Estimates, from a fitted model

For each compound: ML-estimated band gap energy [electron-volts]; ML-estimated volume modulus [GPa]; ML-estimated melting point T_m [K]; ML-estimated hardness [GPa]
SnCl0.16F1.84 4.3 16.2 530 1.3
Zn0.92Co0.08O 3.3 143 1900 5.2
Nd0.95Pr0.05ScO3 (space group No. 62) 5.6 174 2400 9
LiB5PbS9 2.5 31.4 980 3.3
Ga0.86Hg0.1Sb0.9Te0.14 0.62 55 870 3.5
MnMgNa3N3 1.1 59 1200 3.5
LaGa3Se6 2.2 46.1 1300 3.7
AsS0.9H0.1I 2.0 13.5 480 0.71
PdBiO3 (space group No. 15) 0.64 111 1200 5.4
Ga3K4As3S14 2.5 18.9 840 1.4
IrSm3O7 0.66 154 2000 9
Zr3La2CaO10 5.1 157 2400 11
Cr2W0.9Te0.1O6 2.1 209 2000 14
AgTiS2 0.70 76 1400 1.7
BPtTe5 0.47 35.9 1000 2.1
Li2Sb4O11 (space group No. 167) 3.9 144 1600 8
CaH8O5 6.7 36.3 580 1.6
YbCe0.9Sm0.1S3 (space group No. 62) 1.4 76 1800 3.0
ZrCs2TeO6 3.8 112 1700 7.1
CeNa2N2 1.8 75 1400 4.4
K2Hf2Se5 1.6 33.4 1400 1.8
PtI2 (space group R-3m) 1.7 22.6 820 1.0
Eu2ZnGe2Se6O 2.0 42.3 1200 2.4
ZnLaCsS3 3.5 26.6 1400 2.0